At the ML-r²SCAN+rVV10 level, CaLaYScTe₄ (P4mm, no. 99) shows a plasma frequency ω_p of 3.71 eV. According to ML-DFT (r2SCAN), Ti₃Mo₄C₇ (R3, no. 146) has a plasma frequency ω_p of 2.25 eV. At the ML-DFT (r2SCAN) level, TiFeCaS₄ (Imma, no. 74) shows a plasma frequency ω_p of 0.90 eV. At the ML-DFT (r2SCAN) level, scandium monoboride (Pmmn, no. 59) shows a plasma frequency ω_p of 2.90 eV.